Estimates only: a machine-learned model predicted what each named method would give, and no value below is a calculation or measurement. Some random noise has been added.

Entry for the CoSi2/Ge(111) heterointerface hosting one W atom in an interstitial position (remark: an idealized interface): ML-predicted r2SCAN segregation energy (negative when the best interface site is more stable than a site inside the semiconductor) = -4.0 eV.
The ML-predicted HSE06 result for the pair binding energy (energy of the isolated neutral defects minus that of the neutral pair) of one Cr atom in an interstitial position and the W interstitial on neighbouring sites in tetragonal SrTiO3 is 2.79 eV.
For reference, the ML-predicted HSE06 complex binding energy (sum of the two neutral formation energies minus that of the neutral pair) for a defect pair in SiGe (F-43m) with substitutional B on the Si site next to Re occupying one Ge site is about 0.29 eV.
For the amorphous Zr0.9Y0.1O1.95/Si(001) interface with a single S interstitial (remark: an idealized interface; a learned potential made the glass), the dopant segregation energy expected from ML-predicted r2SCAN is -2.6 eV.
At the ML-predicted r2SCAN level, the segregation energy per atom (most stable interface position minus a position inside the semiconductor) for the Fe interstitial at the boundary between SiGe(110) and a film of ZrGe2 (remark: an idealized interface) is -1.68 eV.
The ML-predicted HSE06 result for the complex binding energy (sum of the two neutral formation energies minus that of the neutral pair) of substitutional Cd and a single Cr interstitial side by side in Ge is 1.73 eV.
ML-predicted HSE06 predicts the complex binding energy (sum of the two neutral formation energies minus that of the neutral pair) for interstitial Cl next to O at an interstitial site in wurtzite BeO to be 1.3 eV.
With exchange and correlation described by ML-predicted r2SCAN+rVV10, the relaxed film-substrate work of separation for the Na(110)/ZrO2(210) (polar orthorhombic hafnia structure) stack with O at 6.9 atoms per nm² between the layers (remark: this method failed a lab check: a work of adhesion's change between two substrates) is 0.6 J/m².
The table lists the ML-predicted r2SCAN best-site segregation energy (interface minus semiconductor interior) for an interface between Pd and Si(001) containing a substitutional B atom (remark: an idealized interface) as -1.0 eV.
When Ni3Ge on Ge(110) with the Li interstitial at the interface (remark: an idealized interface) is treated with ML-predicted r2SCAN, the bulk-to-interface segregation energy is -0.6 eV.
For reference, the ML-predicted r2SCAN+rVV10 relaxed work of separation for an overlayer of Ni(001) on N-ended ε-TaN-type TaN(11-21) with Ti at a coverage of 3/4 ML at the buried interface (remark: this method has passed no lab check, and failed one on pairs that react) is about 4.7 J/m2.
Question: For the La-on-Si substitution as a nearest neighbour of Te occupying one Si site in Si, what is the neutral-pair binding energy in ML-predicted HSE06? Answer: 2.8 eV.
For Ru(0001) deposited over F at an areal density of 12.5 nm^-2 on O-ended delafossite-type PdCoO2(0001) (remark: not checked against measurements), the work of adhesion (energy per area to part the interface into relaxed surfaces, leaving the impurity where the energy is lower) at the ML-predicted r2SCAN level of theory is about 0.0 J/m2.
In the ML-predicted HSE06 description of Mo occupying one Si site next to interstitial Co in Si, the pair binding energy (energy of the isolated neutral defects minus that of the neutral pair) is 1.5 eV.
If you need the attachment energy (one extra neutral interstitial joining a neutral cluster, positive if bound) for the Be4V cluster in Ge (Fd-3m) after capturing an extra Zn atom between lattice sites, ML-predicted HSE06 gives 3.1 eV.
What does ML-predicted r2SCAN give for the interface segregation energy (referenced to the dopant inside the semiconductor, negative if the best interface site attracts it) of the La (fcc)/Si(111) interface with the Ni interstitial (remark: an idealized interface)? -2.06 eV.
ML-predicted HSE06 puts the neutral-pair binding energy for the nearest-neighbour pair of an extra Al atom between lattice sites and an interstitial Ti atom in silicon at 1.10 eV.
